Estimated by a model fitted to DFT

| Crystal | Space group | System | Theory | Remark | Result |
|---|---|---|---|---|---|
| ZB GaAs | - | Nb_Ga–Sc_Ga pair | ML-estimated HSE06 | shallow levels aren't counted | trap level Et − Ev (1+/0) 0.71 eV |
| diamond-cubic Ge | Fd-3m | Ga_Ge–Cᵢ pair | surrogate HSE06 | shallow levels aren't counted | trap level Et − Ev (1+/0) 0.1 eV |
| wurtzite AlN | - | As_N–Zr_Al pair | ML-estimated HSE06 | shallow levels aren't counted | trap level Et − Ev (4+/3+) 0.14 eV |
| Si-I | - | Crᵢ–Mnᵢ pair | estimated HSE06 | shallow levels aren't counted | trap level Et − Ev (2+/1+) 0.37 eV |
| quartz (SiO₂) | P3₂21 | S_O–Se_O pair | estimated HSE06 | shallow levels aren't counted | trap level Et − Ev (1+/0) 2.16 eV |
| monoclinic HfO₂ | - | Cuᵢ–Cuᵢ pair | ML-estimated HSE06 | shallow levels aren't counted | trap level Et − Ev (3+/2+) 2.18 eV |
| zinc-blende CdTe | F-43m | Si_Te–Cuᵢ pair | estimated HSE06 | shallow levels aren't counted | trap level Et − Ev (1+/1-) 0.44 eV |
| A-type La₂O₃ | - | Ti_La–Oᵢ pair | estimated HSE06 | shallow levels aren't counted | trap level Et − Ev (1+/1-) 1.85 eV |
| rutile SnO₂ | - | Sc_Sn–Zn_Sn pair | ML-predicted HSE06 | shallow levels aren't counted | trap level Et − Ev (1+/0) 0.4 eV |
| anatase TiO₂ | I4₁/amd | Be_Ti–Mg_Ti pair | ML-HSE06 | shallow levels aren't counted | trap level Et − Ev (2-/4-) 1.63 eV |
| hexagonal BN | - | Ca_B–Na_B pair | surrogate HSE06 | shallow levels aren't counted | trap level Et − Ev (2+/1+) 0.1 eV |
| 4H-SiC | P63mc | As on Si's site next to Pd on C's site | ML-predicted HSE06 | shallow levels aren't counted | trap level Et − Ev (2+/1+) 0.63 eV |
| theta-Al₂O₃ | - | As_O–Feᵢ pair | ML-estimated HSE06 | shallow levels aren't counted | trap level Et − Ev (0/1-) 5.12 eV |
| HfZrO4 | Pc | C on O's site next to Li on Hf's site, an ordered alloy | ML-HSE06 | shallow levels aren't counted | trap level Et − Ev (0/1-) 3.75 eV |
| hexagonal GaN | - | As_N–Cᵢ pair | surrogate HSE06 | shallow levels aren't counted | trap level Et − Ev (1+/0) 1.99 eV |
| wurtzite BeO | P6₃mc | Sc_Be–Clᵢ pair | ML-estimated HSE06 | shallow levels aren't counted | trap level Et − Ev (2-/4-) 9.32 eV |
| zircon-type ZrSiO₄ | - | Ni_Zr–P_Si pair | ML-predicted HSE06 | shallow levels aren't counted | trap level Et − Ev (0/1-) 1.61 eV |
| monoclinic ZrO2 | P21/c | Mn on Zr's site next to interstitial vanadium (V, which isn't a vacancy) | ML-predicted HSE06 | shallow levels aren't counted | trap level Et − Ev (2+/1+) 2.1 eV |
| zinc-blende GaSb | F-43m | Ag_Ga–Liᵢ pair | ML-HSE06 | shallow levels aren't counted | trap level Et − Ev (0/1-) 0.06 eV |
| ceria (CeO₂) | Fm-3m | Si_O–Y_Ce pair | ML-estimated HSE06 | shallow levels aren't counted | trap level Et − Ev (3+/1+) 2.28 eV |
| beta-Ga₂O₃ | C2/m | Te_O–Gaᵢ pair | estimated HSE06 | shallow levels aren't counted | trap level Et − Ev (5+/3+) 0.85 eV |
| C | Fd-3m | Ge on C's site next to interstitial Co | estimated HSE06 | shallow levels aren't counted | trap level Et − Ev (0/1-) 4.41 eV |
| sinoite (Si₂N₂O) | - | As_N–Sn_Si pair | estimated HSE06 | shallow levels aren't counted | trap level Et − Ev (1+/0) 1.45 eV |
| zinc-blende Si₀.₅Ge₀.₅ | - | Be_Ge–Fe_Si pair, atomically ordered alloy | estimated HSE06 | shallow levels aren't counted | trap level Et − Ev (1-/2-) 0.78 eV |